Estimates for ideal, clean interfaces

film of Ce(111) on Ni2Si(100) (Co2Si structure) / ML-predicted r2SCAN+rVV10 (remark: this method has passed no lab check, and failed one on pairs that react) / work of separation: 3.37 J/m²
film of Ni(001) on YAlO3(010) (orthorhombic perovskite structure) / ML-predicted r2SCAN+rVV10 (remark: this method failed a lab check: a work of adhesion's change between two substrates) / work of separation: 2.31 J/m²